Wherever a method is named below, the value is a machine-learned estimate of what it would give, not a calculation or measurement. Some random noise has been added.

Question: For a vacant site bordered by two P in substitutional positions in diamond-cubic Ge (Fd-3m) after capturing an extra B atom between lattice sites (remark: all defects neutral), what is the binding energy of the added interstitial in estimated HSE06? Answer: 4.7 eV.
Next is substitutional Co on the Ge site next to substitutional Sb on the Si site (Co(Ge)–Sb(Si)) in zincblende GeSi (chemically ordered alloy), where estimated HSE06 puts the association energy (energy cost of separating the pair) for neutral defects at 1.7 eV.
Method: estimated HSE06; property: binding energy (positive if they attract) (between neutral defects); structure: Co on Ge's site next to interstitial Co in zinc-blende SiGe (F-43m, an ordered alloy); value: about 1.8 eV.
The binding energy (positive if they attract) (between neutral defects) for a Br_Si-Be_Si pair in zinc-blende SiGe (F4̄3m, an ordered alloy), according to estimated HSE06, is 1.5 eV.
As for the Bi_Si-Zrᵢ complex in diamond cubic Si (Fd3̄m, #227), the association energy (neutral pair from neutral constituents, positive if bound) with estimated HSE06 comes out at 0.6 eV.
For a system consisting of the Mg–Y complex (Mg$_{\mathrm{Si}}$–Y$_{\mathrm{Ge}}$) in zincblende Si$_{0.5}$Ge$_{0.5}$ (ordered alloy phase), the estimated HSE06 binding energy (neutral pair from neutral constituents, isolated defects minus complex) is about 2.44 eV.
For Pd at an interstitial site added to a vacancy with one C on neighbouring lattice sites in diamond-cubic germanium, estimated HSE06 gives the trapping energy (energy released when the neutral cluster binds one more neutral interstitial) as about 3.8 eV.
The estimated HSE06 association energy (isolated defects minus complex) for neutral pair from neutral constituents for the N–C complex (N_{Ge}–C_{Ge}) in zincblende Si₀.₅Ge₀.₅ (F-43m, an ordered alloy) is 0.5 eV.
